These notes report only estimates from a machine-learned model of what the named methods would give, not calculations or measurements. Some random noise has been added.

Question: For Ga on the Al sublattice and the Re-on-Al substitution on neighbouring sites in θ-Al2O3, what is the pair binding energy (neutral charge states, negative if unbound) in estimated HSE06? Answer: about 1.2 eV.
The estimated r2SCAN work of separation (relaxed, with the impurity staying on whichever surface gives the lower energy) for a film of Au(111) on tungsten carbide-type MoC(10-10) with a sheet density of 8.9e14 N atoms per cm² at the interface (remark: not checked against measurements) is 0.3 J/m².
The short answer is that the estimated r2SCAN relaxed film-substrate work of separation for an overlayer of Cu(001) on zircon-type HfSiO4(101) with 1.1e15 F atoms per square centimetre at the buried interface (remark: not checked against measurements) is 1.1 J/m2.
For the F-on-Si substitution immediately neighbouring one La atom in place of a host Si atom in silicon, the binding energy (neutral pair relative to its separate neutral parts, positive if bound) expected from estimated HSE06 is 4.14 eV.
Modelling Be on the Si sublattice directly beside interstitial Hf in SiGe (remark: all defects neutral) with estimated HSE06, one finds that the binding energy is 2.5 eV.
Our estimated r2SCAN estimate of the work of separation for Ag(001) in contact with Ta2B(101) (CuAl2 structure) across an interface containing Zr at an areal density of 11.5 nm^-2 (remark: not checked against measurements) is about 2.5 J/m².
For the relaxed work of adhesion of Pd(111) deposited over 1.3e15 atoms/cm² of S on tetragonal zirconia-type HfO2(101) (remark: this method failed a lab check: a work of adhesion's change between two substrates), estimated r2SCAN+rVV10 yields about 0.6 J/m2.
The estimated r2SCAN prediction for the relaxed work of adhesion of an overlayer of NiAl(110) on N-ended tungsten carbide-type TaN(10-12) with 7.3 atoms of Cl per square nanometre at the buried interface (remark: not checked against measurements) is 0.3 J/m².
Entry for the 1NN complex of a single Zr vacancy with one Sr atom in place of a host Si atom in ZrSiO4 (I41/amd) (remark: all defects neutral): estimated HSE06 pair binding energy = 3.3 eV.
We report the estimated r2SCAN interface segregation energy (referenced to the dopant inside the semiconductor, negative if the best interface site attracts it) for interstitial Zr at the buried interface of amorphous HfO2-covered Si3Ge(001) (remark: an idealized interface; a learned potential made the glass) as -1.51 eV.
